Rough figures, taken from calculations and perturbed at random

approximate HSE06 gives C on O's site next to a vacancy of O in monoclinic HfO2 (space group P21/c) (remark: C_O–v_O(+8) may not be converged; the host may rearrange around C_O(+6); C_O(+6) may not be converged) a binding energy ((C_{O}-V_{O}) (q = +8) formed from C_{O} (q = +6) + V_{O} (q = +2), isolated defects minus complex) of -2.26 eV.